Surrogate-model predictions

| formula | space group | system | method | remark | result |
|---|---|---|---|---|---|
| MgO | Fm-3m | B on Mg's site next to Fe on Mg's site | ML-hybrid DFT (HSE06) | - | association energy for neutral pair from neutral constituents (energy cost of separating the pair) 1.05 eV |
| zinc-blende SiGe | - | Mg–vacancy complex (Mg_Ge–V_Si), ordered alloy | surrogate hybrid DFT (HSE06) | shallow levels aren't counted | transition level ε(−2/−3) measured from the VBM 1.06 eV |
| Si | - | Au–Sn complex (Au_Si–Sn_Si) | surrogate hybrid DFT (HSE06) | shallow levels aren't counted | transition level ε(+1/0) measured from the VBM 0.26 eV |
| GaP | F-43m | Ag migration by the interstitial mechanism, zinc-blende, charge +2 | surrogate DFT (r2SCAN) | - | migration barrier 0.53 eV |
| SiO2 | P3221 | Br migration by the interstitial mechanism, α-quartz, charge +1 | ML-estimated DFT (r2SCAN) | - | migration barrier 0.52 eV |
| GaN | - | Sc–N complex (Sc_Ga–N_i) | surrogate hybrid DFT (HSE06) | shallow levels aren't counted | transition level ε(+2/+1) measured from the VBM 0.4 eV |
| wurtzite AlN | P63mc | P on Al's site next to interstitial Cl | ML-hybrid DFT (HSE06) | - | association energy for Fermi level in the middle of the gap (energy cost of separating the pair) 1.11 eV |
| beta-Si3N4 | - | Cr–H complex (Cr_i–H_i) | ML-estimated hybrid DFT (HSE06) | shallow levels aren't counted | transition level ε(+2/+1) measured from the VBM 1.73 eV |
| tetragonal ZrO2 | - | Ta hopping between interstitial positions, net charge +4 | surrogate hybrid DFT (HSE06) | - | migration barrier 2.56 eV |
| GaSb | - | W–Na complex (W_Ga–Na_i) | ML-estimated hybrid DFT (HSE06) | shallow levels aren't counted | transition level ε(+2/+1) measured down from the CBM 0.49 eV |
| monoclinic HfO2 | P21/c, #14 | In–Ni complex (In_Hf–Ni_Hf) | ML-predicted hybrid DFT (HSE06) | - | association energy for (In_Hf-Ni_Hf)′′′ formed from In_Hf′ + Ni_Hf′′ (energy cost of separating the pair) -0.23 eV |
| BN | F-43m | Co migration by the interstitial mechanism, zinc-blende, charge 0 | ML-estimated DFT (r2SCAN) | - | migration barrier 0.98 eV |
| ZnO | - | Ca–N complex (Ca_Zn–N_O) | ML-predicted hybrid DFT (HSE06) | - | association energy for (Ca_Zn-N_O)•••• formed from Ca_Zn× + N_O••• + h⁺ (energy cost of separating the pair) 0.17 eV |
| 4H-SiC | P63mc | Sn on C's site next to interstitial C | ML-hybrid DFT (HSE06) | shallow levels aren't counted | transition level ε(+2/+1) measured from the VBM 1.37 eV |
| bixbyite In2O3 | - | La–W complex (La_In–W_In) | ML-estimated hybrid DFT (HSE06) | - | association energy for neutral pair from neutral constituents (energy cost of separating the pair) 0.19 eV |
| 2H-WSe2 | - | La–Be complex (La_W–Be_i) | ML-hybrid DFT (HSE06) | - | association energy for neutral pair from neutral constituents (energy cost of separating the pair) 2.42 eV |